Estimated by a model fitted to DFT

We ran estimated r2SCAN+rVV10 on a film of AgInS$_2$(110) [I-42d] on PbTe(110) [Fm-3m] and found that its work of separation is 0.52 J m⁻².

When a film of Rh$_2$P(110) [Fm-3m] on FeAs$_2$(001) [Pnnm] is calculated with estimated r2SCAN+rVV10 (remark: this method failed a lab check: work of separation), the work of separation is 2.56 J m⁻².

We ran estimated r2SCAN+rVV10 on a film of Mg$_2$PN$_3$(100) [Cmc2$_1$] on NaScO$_2$(0001) [R-3m] and found that its work of separation is 1.12 J m⁻².

We ran estimated r2SCAN+rVV10 on a film of Na(110) on SrF$_2$(110) (fluorite type) (remark: this method failed a lab check: a work of adhesion's change between two substrates) and found that its work of separation is 0.46 J m⁻².

When a film of YPt$_2$(111) [Fd-3m] on Pd$_2$Si(11-21) [P-62m] is calculated with estimated r2SCAN+rVV10, the work of separation is 3.04 J m⁻².

When P6/mmm YCu5(0001) on P63/mmc Er(0001) is calculated with estimated r2SCAN+rVV10, the work of separation is 3.19 J m⁻².

We ran estimated r2SCAN+rVV10 on a film of KF(100) [Fm-3m] on SnTe(110) [Fm-3m] and found that its work of separation is 0.22 J m⁻².

We ran estimated r2SCAN+rVV10 on a film of CrB$_4$(101) [Pnnm] on ZnAs$_2$(100) [P2$_1$/c] (remark: this method failed a lab check: work of separation) and found that its work of separation is 1.38 J m⁻².

We ran estimated r2SCAN+rVV10 on P63/mmc Hf(10-10) on I41/amd NbBO4(110) (remark: this method failed a lab check: work of separation) and found that its work of separation is 3.23 J m⁻².

We ran estimated r2SCAN+rVV10 on a film of ScPd$_3$(100) [Pm-3m] on Ba$_3$P$_2$O$_8$(0001) [R-3m] (remark: this method failed a lab check: work of separation) and found that its work of separation is 0.58 J m⁻².

We ran estimated r2SCAN+rVV10 on a film of Ti$_3$B$_4$(001) [Immm] on NiSi(011) [Pnma] and found that its work of separation is 3.54 J m⁻².

We ran estimated r2SCAN+rVV10 on a film of Ir(111) on Mo$_2$C(101) (ζ-Fe2N type) (remark: this method has passed no lab check, and failed one on pairs that react) and found that its work of separation is 4.46 J m⁻².

When a film of Nb(111) [Im-3m] on TiNiSn(110) [F-43m] is calculated with estimated r2SCAN+rVV10 (remark: this method failed a lab check: work of separation), the work of separation is 3.55 J m⁻².

We ran estimated r2SCAN+rVV10 on a film of Ba$_2$ZnSb$_2$(010) [Ibam] on Ag$_2$BaSnS$_4$(001) [I222] and found that its work of separation is 0.71 J m⁻².

We ran estimated r2SCAN+rVV10 on a film of BiI$_3$(01-12) [R-3] on In$_6$S$_7$(100) [P2$_1$/m] and found that its work of separation is 0.46 J m⁻².

When Cmcm SrSn(010) on Pnma SrCaGe(100) is calculated with estimated r2SCAN+rVV10 (remark: this method failed a lab check: work of separation), the work of separation is 0.88 J m⁻².

We ran estimated r2SCAN+rVV10 on Pm-3m LaPd3(110) on Fddd Sc2S3(001) (remark: this method failed a lab check: work of separation) and found that its work of separation is 1.74 J m⁻².

When a film of ScSi(010) [Cmcm] on LaMg(110) [Pm-3m] is calculated with estimated r2SCAN+rVV10, the work of separation is 1.64 J m⁻².

We ran estimated r2SCAN+rVV10 on a film of Ti$_3$AlN(100) [Pm-3m] on AlGaAs$_2$(001) [P-4m2] [zincblende (100)] (remark: this method failed a lab check: work of separation) and found that its work of separation is 2.19 J m⁻².

We ran estimated r2SCAN+rVV10 on a film of HfRu(100) [Pm-3m] on SiO$_2$(01-11) [P3$_2$21] (remark: this method failed a lab check: work of separation) and found that its work of separation is 2.9 J m⁻².

We ran estimated r2SCAN+rVV10 on a film of TaN(10-10) [P-6m2] on HfGe$_2$(021) [Cmcm] and found that its work of separation is 1.01 J m⁻².

When a film of In(101) [I4/mmm] on Sr$_3$As$_4$(010) [Fdd2] is calculated with estimated r2SCAN+rVV10 (remark: this method failed a lab check: work of separation), the work of separation is 0.75 J m⁻².

When Pnma NiGe(011) on P63/mmc Li3As(10-11) is calculated with estimated r2SCAN+rVV10 (remark: this method failed a lab check: work of separation), the work of separation is 1.32 J m⁻².

We ran estimated r2SCAN+rVV10 on a film of CuAl$_2$(110) [I4/mcm] on Th(111) [Fm-3m] and found that its work of separation is 2.71 J m⁻².

We ran estimated r2SCAN+rVV10 on a film of Nb$_3$Au(110) [Pm-3n] on ZnGeN$_2$(010) [Pna2$_1$] (remark: this method failed a lab check: work of separation) and found that its work of separation is 3.6 J m⁻².

We ran estimated r2SCAN+rVV10 on a film of NdMg$_2$(111) [Fd-3m] on ZrO$_2$(101) [P4$_2$/nmc] (remark: this method failed a lab check: work of separation) and found that its work of separation is 1.48 J m⁻².

We ran estimated r2SCAN+rVV10 on a film of Hf(10-11) [P6$_3$/mmc] on K$_2$S$_3$(110) [Cmc2$_1$] (remark: this method failed a lab check: work of separation) and found that its work of separation is 2.77 J m⁻².

When a film of Ti$_6$O(10-10) [P-31c] on GaN(10-10) [P6$_3$mc] is calculated with estimated r2SCAN+rVV10 (remark: this method failed a lab check: work of separation), the work of separation is 3.61 J m⁻².

When a film of TiSi$_2$(010) [Cmcm] on KI(110) [Fm-3m] is calculated with estimated r2SCAN+rVV10 (remark: this method failed a lab check: work of separation), the work of separation is 0.37 J m⁻².

We ran estimated r2SCAN+rVV10 on a film of DyH$_2$(111) [Fm-3m] on Sc$_3$InN(111) [Pm-3m] and found that its work of separation is 2.11 J m⁻².

We ran estimated r2SCAN+rVV10 on a film of CoGe$_2$(111) [Cmce] on Lu(0001) [P6$_3$/mmc] and found that its work of separation is 3.27 J m⁻².

We ran estimated r2SCAN+rVV10 on a film of CuRhO$_2$(01-12) [R-3m] on ThCu$_2$P$_2$(10-11) [P-3m1] and found that its work of separation is 1.76 J m⁻².